Machine-learning estimates, not calculations

α-Al2O3, carbon atom at an interstitial site next to a Mn_i interstitial
functional: surrogate HSE06
remark: shallow levels aren't counted
CBM-referenced depth of ε(-1/-2): 1.18 eV

β-Si3N4 (P6_3/m, hexagonal), complex formed by the vanadium interstitial and a germanium substitutional on silicon
functional: ML-HSE06 hybrid DFT
remark: shallow levels aren't counted
(2+/+) double donor level below the conduction band: 3.65 eV

low quartz (SiO2), I_O-Sn_Si pair
functional: surrogate HSE06
remark: shallow levels aren't counted
+2/+1 thermodynamic level below the CBM: 7.15 eV

diamond, Si at a C site beside Bi replacing a C atom
functional: ML-estimated HSE06
remark: shallow levels aren't counted
+1/0 thermodynamic level below the CBM: 2.05 eV

Cu2O (Pn-3m), complex of a B_Cu substitution and substitutional tin on the copper sublattice
functional: ML-HSE06
remark: shallow levels aren't counted
ε(0/-1) measured down from the conduction band edge: 0.13 eV

zinc-blende InP, 1NN complex of F substituting for P with a single Mn atom replacing In
functional: ML-predicted HSE06
remark: shallow levels aren't counted
charge transition level (0/-1) below the conduction band minimum: 0.02 eV

ZB GaAs, extra H atom between lattice sites next to the C interstitial
functional: estimated HSE06
remark: shallow levels aren't counted
energy of the +1/0 transition below the conduction band bottom: 0.75 eV

monoclinic ZrO2 (P21/c), nearest-neighbor pair of interstitial zirconium and an yttrium atom occupying a zirconium site
functional: estimated HSE06
remark: shallow levels aren't counted
transition level below conduction band (0/-1): 0.48 eV

wurtzite GaN, nearest-neighbour configuration of the Be interstitial and W at a site normally held by Ga
functional: ML-predicted HSE06
remark: shallow levels aren't counted
depth of the +3/+2 level below the CBM: 1.56 eV

2H-WSe2 (P63/mmc), In on W's site next to S on Se's site
functional: ML-HSE06
remark: shallow levels aren't counted
ε(0/-1) measured down from the conduction band edge: 1.23 eV

bixbyite Y2O3, vacant Y site and Na on the Y sublattice side by side
functional: estimated HSE06
remark: shallow levels aren't counted
ε(-1/-2) measured down from the conduction band edge: 3.92 eV

HfZrO4 (Pc), nearest-neighbor pair of Sr substituting for Hf and P substituting for Hf, an ordered alloy
functional: ML-estimated HSE06
remark: shallow levels aren't counted
depth of the +1/-1 level below the CBM: 4.27 eV

bixbyite In2O3 (Ia-3), 1NN complex of Mo occupying one In site with the H_i defect
functional: surrogate HSE06
remark: shallow levels aren't counted
charge transition level (+3/+2) below the conduction band minimum: 0.62 eV

bulk hexagonal BN, Ge_B-Nb_B pair
functional: estimated HSE06
remark: shallow levels aren't counted
distance of the +1/0 level below the conduction band: 2.68 eV

orthorhombic Si2N2O, extra, interstitial Na atom beside Mg at a Si site
functional: ML-HSE06
remark: shallow levels aren't counted
distance of the 0/-1 level below the conduction band: 5.24 eV

bulk 2H-MoS2, nearest-neighbor pair of a La atom occupying a Mo site and substitutional C on the S sublattice
functional: ML-estimated HSE06
remark: shallow levels aren't counted
+1/0 transition level relative to the CBM (downward): 1.16 eV

4H-carborundum, W substituting for Si paired with vanadium substituting for Si
functional: ML-estimated HSE06
remark: shallow levels aren't counted
transition level below conduction band (+3/+2): 3.05 eV

silicon (Si), interstitial C neighboring vanadium on a lattice site
functional: ML-HSE
remark: shallow levels aren't counted
transition level below conduction band (0/-1): 0.35 eV

monoclinic HfO2 (P21/c), substitutional Cu on the Hf sublattice paired with Mg in place of one Hf atom
functional: ML-estimated HSE06
remark: shallow levels aren't counted
CBM-referenced depth of ε(+1/0): 5.2 eV

wurtzite AlN, nearest-neighbor pair of a Sc atom occupying an Al site and Cd at an Al site
functional: estimated HSE06
remark: shallow levels aren't counted
transition level below conduction band (+1/0): 5.39 eV

B4 ZnO, interstitial Zn atom paired with Mn occupying one Zn site at nearest-neighbour distance
functional: surrogate HSE06
remark: shallow levels aren't counted
CBM-referenced depth of ε(+2/+1): 0.38 eV

B1 MgO, cadmium replacing a magnesium atom paired with tin in place of one magnesium atom
functional: ML-estimated HSE06
remark: shallow levels aren't counted
E_C − ε(+3/+2): 6.45 eV

rutile TiO2, complex of Cl replacing an O atom and a V_O vacancy
functional: surrogate HSE06
remark: shallow levels aren't counted
depth of the +5/+3 level below the CBM: 2.97 eV

β-Ga2O3, complex of a Ba atom occupying a Ga site and a P atom occupying a Ga site
functional: ML-HSE06
remark: shallow levels aren't counted
E_C − ε(+1/-1): 0.22 eV